* RuIrCu2YCa (space group R-3m, rhombohedral): ML-r2SCAN spin polarisation at Fermi level -11 %